ML estimates for possibly hypothetical materials:

[ML-r2SCAN+rVV10] orthorhombic HfSi2 (021) with a trigonal Ta2C (0001) overlayer: shortest interfacial contact distance = 2.49 Å
[ML-r2SCAN+rVV10] P-6m2 InSe(0001) on P4mm SnHfO3(100): shortest interfacial contact distance = 3.15 Å
[ML-r2SCAN+rVV10] 4H-CdBr2 (0001) [4H polytype] with a cubic NiAl (111) overlayer: shortest interfacial contact distance = 2.70 Å
[ML-r2SCAN+rVV10] C2/c Bi2Se3O10(11-1) on Pm-3m NbIr3(100): shortest interfacial contact distance = 1.97 Å
[ML-r2SCAN+rVV10] hexagonal Ta4AlC3 (0001) with a tetragonal BaO2 (001) overlayer: shortest interfacial contact distance = 1.92 Å
[ML-r2SCAN+rVV10] rock-salt ThSe (100) with a zinc-blende AlSb (110) overlayer: shortest interfacial contact distance = 2.95 Å
[ML-r2SCAN+rVV10] rhombohedral CaCN2 (01-12) with a tetragonal BiOF (001) overlayer: shortest interfacial contact distance = 2.34 Å
[ML-r2SCAN+rVV10] cubic PrB6 (111) with a hexagonal NbSe2 (0001) overlayer: shortest interfacial contact distance = 2.34 Å
[ML-r2SCAN+rVV10] cubic BAs (111)B with a trigonal Ta2C (01-11) overlayer: shortest interfacial contact distance = 1.83 Å
[ML-r2SCAN+rVV10] Fm-3m TiC(100) on Fm-3m ZrN(100): shortest interfacial contact distance = 2.24 Å
[ML-r2SCAN+rVV10] Cmcm Nb2B3(010) on I41/amd YVO4(100): shortest interfacial contact distance = 1.99 Å
[ML-r2SCAN+rVV10] rhombohedral GaF3 (10-14) with an orthorhombic Al4CO4 (010) overlayer: shortest interfacial contact distance = 1.76 Å
[ML-r2SCAN+rVV10] orthorhombic MoP2 (010) with a hexagonal Zn (0001) overlayer: shortest interfacial contact distance = 2.40 Å
[ML-r2SCAN+rVV10] Fm-3m CoSi2(110) on Cmcm ZrGe2(010): shortest interfacial contact distance = 2.46 Å
[ML-r2SCAN+rVV10] cubic Rb2Se (111) with a hexagonal Hf5Al3N (0001) overlayer: shortest interfacial contact distance = 2.66 Å
[ML-r2SCAN+rVV10] 4H SiC (0001)A with a β′-TaRu (110) overlayer: shortest interfacial contact distance = 2.17 Å